Machine-learning estimates, not calculations

When Mg on C's site next to interstitial vanadium (V, which isn't a vacancy) in C [Fd-3m] is calculated with ML-estimated HSE06 (remark: shallow levels aren't counted), the E(-/0) - E_VBM is 3.66 eV.

When the Zn_Al-N_i complex in w-AlN is calculated with estimated HSE06 (remark: shallow levels aren't counted), the E(0/-1) − E_VBM is 2.98 eV.

We ran ML-predicted HSE06 on the first-neighbour pair formed by O occupying one N site and a single Fe interstitial in β-Si3N4 (remark: shallow levels aren't counted) and found that its +2/+1 thermodynamic level (from VBM) is 1.89 eV.

We ran ML-estimated HSE06 on As on Si's site next to O on C's site in 3C-SiC (remark: shallow levels aren't counted) and found that its ε(+3/+2) − E_V is 0.12 eV.

When Mg substituting for Zn as a nearest neighbour of the C-on-Zn substitution in zinc-blende ZnSe [F-43m] is calculated with ML-estimated HSE06 (remark: shallow levels aren't counted), the transition level above valence band (0/-2) is 2.21 eV.

We ran surrogate HSE06 on a complex of Si substituting for Hf and Ca substituting for Hf at nearest-neighbour separation in HfO2 [Pca21] (remark: shallow levels aren't counted) and found that its position of the -2/-4 level above the VBM is 5.42 eV.

We ran ML-HSE06 on In substituting for Ti paired with interstitial F in rutile TiO2 (remark: shallow levels aren't counted) and found that its ε(+1/0) referenced to the valence band edge is 0.4 eV.

When interstitial Ni with Te on the Ge sublattice as its nearest neighbour in diamond-cubic Ge [Fd-3m] is calculated with surrogate HSE06 (remark: shallow levels aren't counted), the energy of the +2/+1 transition above the valence band top is 0.68 eV.

When a Ge_Al substitution paired with selenium at an oxygen site in α-Al2O3 [R-3c] is calculated with ML-estimated HSE06 (remark: shallow levels aren't counted), the energy of the +3/+2 transition above the valence band top is 0.81 eV.

When Se on P's site next to interstitial Cu in zinc-blende GaP [F-43m] is calculated with ML-predicted HSE06 (remark: shallow levels aren't counted), the +2/0 level relative to the VBM is 1.43 eV.

When the Cl_i defect as a nearest neighbour of substitutional Ge on the Zr site in monoclinic ZrO2 is calculated with ML-predicted HSE06 (remark: shallow levels aren't counted), the transition level above valence band (-1/-2) is 3.98 eV.

When carbon at a magnesium site paired with potassium at a magnesium site in rock-salt MgO is calculated with surrogate HSE06 (remark: shallow levels aren't counted), the -2/-3 thermodynamic level (from VBM) is 6 eV.

We ran ML-predicted HSE06 on one C atom in place of a host Ga atom in the first coordination shell of substitutional F on the N site in wurtzite GaN (remark: shallow levels aren't counted) and found that its transition level above valence band (+1/0) is 3.17 eV.

We ran surrogate HSE06 on the Li_Al-Na_La complex in rhombohedral LaAlO3 [R-3c] (remark: shallow levels aren't counted) and found that its transition level above valence band (-3/-4) is 1.52 eV.

When the As-on-P substitution adjacent to Cd occupying one In site in zinc-blende InP is calculated with surrogate HSE06 (remark: shallow levels aren't counted), the E(0/-1) − E_VBM is 0.18 eV.

When sulfur-site chlorine neighboring a vanadium interstitial defect in cubic ZnS is calculated with ML-estimated hybrid DFT (HSE06) (remark: shallow levels aren't counted), the (3+/2+) defect level above the top of the valence band is 0.81 eV.